Values estimated by a neural network (not simulated directly):

With ML-DFT-r2SCAN, we obtain for VHfLa (Cmcm) a lowest plasmon energy ħω_pl of 12.3 eV. Calculations on Rh5AgIn4 (P4/mmm) with ML-DFT-r2SCAN yield a V/N of 16.2 Å^3/atom. Calculations on an interstitial Fe atom in magnesium silicide (Fm-3m) with ML-r²SCAN, against HSE06's band edges yield a distance of the deepest charge transition level from the closer band edge of 0.162 eV. Calculations on Ti3Au4Al2 (P-3m1) with ML-DFT-r2SCAN (remark: probably metallic, and in good metals electrons carry most of the heat) yield a κL,min of 0.672 W/mK. With ML-DFT-r2SCAN, we obtain for ScAuTa (P-62m) a B/G of 2.78. Calculations on Cl on S's site in FeSbS (P21/c) (in the growth that favours it most) with ML-r²SCAN with HSE06 band edges (remark: further charges may be stable) yield a formation energy E_f of the defect with charge -1 for a Fermi level at the top of the valence band of 2.85 eV. Calculations on Rb2LiAlSb2 (Ibam) with ML-r²SCAN+rVV10 shifted to the HSE06 gap yield a direct absorption coefficient at 589 nm of 1.1 per μm. Calculations on Y2OSe2 (C2/m) with ML-DFT-r2SCAN yield an elastic modulus c44 of 34.6 GPa. With ML-DFT-r2SCAN, we obtain for Ti3Cd6Se10 (P4bm) a longitudinal sound velocity vL of 3.55 km/s. Calculations on Tl5S2I (I4/mcm) with ML-r²SCAN+rVV10 shifted to the HSE06 gap yield a birefringence at a wavelength of 589 nm of 0.156. With ML-DFT-HSE06, we obtain for Ba5LaTaWO12 (P21/c) a birefringence of 0.015. Calculations on Ti2SnC (R-3m) with ML-DFT-r2SCAN yield an interband imaginary permittivity ε″ at 3 eV of 14.7. Calculations on Sr2AsAt (R-3m) with ML-r²SCAN+rVV10 yield a mh (∥ ab) of 2.02 m_0. With ML-DFT-r2SCAN, we obtain for Mg12Zn6Ga (R-3) a CIELAB lightness L* of 94.5. Calculations on Na2Ti3BeP4Pb3O21 (P4/nbm) with ML-r²SCAN shifted to the HSE06 gap yield an Abbe number Vd of 29.1. With ML-DFT-r2SCAN, we obtain for ordered Li0.5K1.5RuO3 (C2/m) (T/K = 300) a thermal diffusivity of the lattice of 1.28 mm²/s. Calculations on Mg3FeInN4 (Pna21) with ML-DFT-r2SCAN yield a highest longitudinal-optic mode frequency at the Brillouin zone centre of 701 1/cm. Calculations on Eu replacing In in ordered In0.75Al0.25P (P-43m) (growth conditions most conducive to defect formation) with ML-r²SCAN with HSE06 band edges (remark: further charges may be stable) yield a formation energy E_f of the defect with charge +2 for a Fermi level at the top of the valence band of 2.55 eV. Calculations on amorphous TiSiGeLaOx (Ti:Si:Ge:La = 72:14:10:4) with ML-r²SCAN+rVV10 (remark: a learned potential made the glass) yield a mean coordination of the cations of 5.27. Calculations on RhSb on top of AlP(001) with ML-r²SCAN with HSE06 band edges (remark: this method failed a lab check) yield a hole injection barrier of 1.41 eV. Calculations on Ni2HfTl (P63/mmc) with ML-DFT-r2SCAN yield an E_form (SOC) of -0.22 eV/atom. Calculations on ZnPtF5 (P-4) (at 300 K) with ML-DFT-r2SCAN yield a heat-capacity-weighted mean anharmonic linewidth relative to frequency (%) of 4.65. Calculations on Au8H8Cu2Co4N4O13 (P-1) with ML-r²SCAN+rVV10 shifted to the HSE06 gap yield a direct absorption edge (α = 10 μm⁻¹) of 2.18 eV. With ML-r²SCAN shifted to the HSE06 gap, we obtain for NaSr2ReO6 (P21/c) a direct absorption edge (α = 10 μm⁻¹) of 3.98 eV.